Estimates, from a fitted model

# ML-estimated shear modulus [GPa]; ML-estimated volume per atom [Å³ per atom]
Cu1.3V0.7Fe2: 73 12.06
Na2SiCl6: 6.8 24.6
Au0.15Pt0.85 (#225): 64 15.28
Nb2NiC: 90 13.15
Cu2FeAl: 54 12.45
C2OsY (Amm2): 100 12.98
Li4Nb2O7: 57 10.21
Al0.3Ga0.7P: 52 20.3
AlRu2B2: 130 10.48
Na3Al0.95B0.05F6: 28 11.81
HgSm2: 23 28.5
Se2OF2: 11 17.28
CeLa3B4O12: 52 12.47
Ag2Cu3HO12P3: 29 11.15
FeO6RbZr2: 55 14.01
BAgCr2O8: 18 12.95
Ti2CTe: 80 15.09
SiC0.4S0.6: 42 16.26
In2Y: 32 25.2